Estimates for ideal, clean interfaces

| Formula | Theory | Remark | Work of separation [J/m²] |
|---|---|---|---|
| Cmcm YSi(010) on Im-3m W(111) | ML-predicted r2SCAN+rVV10 | - | 3.5 |
| Pnma La2TiO5(001) covered by I-42d CuInS2(110) | ML-predicted r2SCAN+rVV10 | - | 1.3 |
| Pnma CsPbBr3(010) on I4/mmm Bi2O2Se(103) | ML-predicted r2SCAN+rVV10 | - | 0.5 |
| Pm-3m YAg(110) covered by Pnma TiSi(001) | ML-predicted r2SCAN+rVV10 | - | 2.3 |
| P63/m Ti3Se4(10-10) covered by P21/m Nb2Se3(10-1) | ML-predicted r2SCAN+rVV10 | - | 1.6 |
| P6322 BaAl2O4(0001) covered by R-3c InF3(0001) | ML-predicted r2SCAN+rVV10 | - | 1.4 |
| Fm-3m Ni(100) on Cmcm ZrSi2(010) | ML-predicted r2SCAN+rVV10 | - | 5 |
| P4/mcc NbTe4(110) on C2/c Nb2O5(001) | ML-predicted r2SCAN+rVV10 | this method failed a lab check: work of separation | 0.3 |